Surrogate-model predictions

Crystal, Space group, Case, Theory, Remark, Result
cubic CaF2, Fm-3m, pair made of a Lu-for-Ca substitution and a Se-for-F substitution, ML-predicted HSE06 hybrid DFT, shallow levels aren't counted, (2+/3+) defect level above the top of the valence band 1.52 eV
monoclinic ZrO2, -, pair made of a Ca-for-Zr substitution and a missing Zr atom, surrogate HSE06 hybrid DFT, -, binding energy (energy cost of separating the pair) for neutral pair from neutral constituents 1.23 eV
quartz (SiO2), P3221, pair made of a Sn-for-Si substitution and a Sr-for-Si substitution, ML-predicted HSE06 hybrid DFT, -, binding energy (energy cost of separating the pair) for Sn_Si[0] + Sr_Si[2+] -> (Sn_Si–Sr_Si)[2+] 0.53 eV
alpha-quartz GeO2, P3121, C on Ge's site next to interstitial Ni, ML-estimated HSE06 hybrid DFT, -, binding energy (energy cost of separating the pair) for C_Ge[0] + Ni_i[0] + 2 e⁻ -> (C_Ge–Ni_i)[2-] 0.75 eV
2H-MoS2, -, pair made of an As-for-S substitution and F at an interstitial site, estimated HSE06 hybrid DFT, shallow levels aren't counted, (2-/-) defect level above the top of the valence band 0.82 eV
wurtzite GaN, P63mc, Nb on Ga's site next to interstitial N, ML-predicted HSE06 hybrid DFT, -, binding energy (energy cost of separating the pair) for Nb_Ga[+] + N_i[0] -> (Nb_Ga–N_i)[+] 1.87 eV
monoclinic HfO2, P21/c, Sc on Hf's site next to interstitial N, ML-estimated HSE06 hybrid DFT, shallow levels aren't counted, (0/+) defect level above the top of the valence band 2.31 eV
tetragonal rutile SnO2, -, pair made of a Re-for-Sn substitution and Cu at an interstitial site, ML-predicted HSE06 hybrid DFT, -, binding energy (energy cost of separating the pair) for Re_Sn[+] + Cu_i[+] + 2 e⁻ -> (Re_Sn–Cu_i)[0] 0.3 eV
monoclinic ordered Hf0.5Zr0.5O2, Pc, "pair made of a P-for-Zr substitution and Cu at an interstitial site, ordered alloy structure", estimated HSE06 hybrid DFT, shallow levels aren't counted, (2+/3+) defect level above the top of the valence band 2.17 eV
InP, -, pair made of P on the In site and a Te-for-P substitution, surrogate HSE06 hybrid DFT, shallow levels aren't counted, (+/3+) defect level above the top of the valence band 0.25 eV
beta-Ga2O3, C2/m, pair made of a Ba-for-Ga substitution and a Si-for-Ga substitution, ML-HSE06 hybrid DFT, shallow levels aren't counted, (+/2+) defect level above the top of the valence band 0.68 eV
cubic In2O3, -, pair made of a Ge-for-In substitution and a P-for-O substitution, ML-predicted HSE06 hybrid DFT, -, binding energy (energy cost of separating the pair) for Ge_In[+] + P_O[-] -> (Ge_In–P_O)[0] 1.1 eV